Learned estimates of DFT results for materials that may not exist:

Sr$_4$CaSi$_2$N$_6$ [P1, #1] / ML-r2SCAN shifted to the HSE06 gap / Abbe no.: 16.8
Cs$_4$Ac$_3$YO$_8$ [R$\bar{3}$m, #166] / ML-r2SCAN shifted to the HSE06 gap / Abbe no.: 32.2
Cs$_2$Na$_3$H$_5$ [C2/m, #12] / ML-r2SCAN shifted to the HSE06 gap / Abbe no.: 18.2
Lu$_3$Be$_2$AlSiO$_{10}$ [R$\bar{3}$, #148] / ML-r2SCAN shifted to the HSE06 gap / Abbe no.: 64
Ca$_2$TiS$_3$(TeS$_3$) [R3, #146] / ML-r2SCAN shifted to the HSE06 gap / Abbe no.: 4.84
Ca2(CN2)ICl [Cm] / ML-r2SCAN shifted to the HSE06 gap / Abbe no.: 30.2
SrMgSe2 [Cmcm] / ML-r2SCAN+rVV10 shifted to the HSE06 gap / Abbe no.: 15.8
CeSeO$_5$ [C2/c, #15] / ML-r2SCAN shifted to the HSE06 gap / Abbe no.: 16.9
RbTaN$_2$ [C2/c, #15] / ML-r2SCAN shifted to the HSE06 gap / Abbe no.: 15.0
C$_{12}$H$_{16}$F$_4$N$_2$O$_6$Pd [P$\bar{1}$, #2] / ML-r2SCAN+rVV10 shifted to the HSE06 gap / Abbe no.: 40.5
C6H18N4O7S2 [P-1] / ML-r2SCAN+rVV10 shifted to the HSE06 gap / Abbe no.: 53.0
Y$_2$MgCoO$_6$ [P2$_1$/c, #14] / ML-r2SCAN+U shifted to the HSE06 gap / Abbe no.: 10.0
InGaI$_3$ [P2$_1$/m, #11] / ML-r2SCAN+rVV10 shifted to the HSE06 gap / Abbe no.: 8.6
Sn$_{11}$H$_{13}$Cl$_5$O$_5$ [P1, #1] / ML-r2SCAN+rVV10 shifted to the HSE06 gap / Abbe no.: 11.0
Li$_3$Lu$_4$TaO$_{12}$ [Cm, #8] / ML-r2SCAN shifted to the HSE06 gap / Abbe no.: 45.9
NaLiTbCl$_5$ [C2/c, #15] / ML-r2SCAN+rVV10 shifted to the HSE06 gap / Abbe no.: 41.2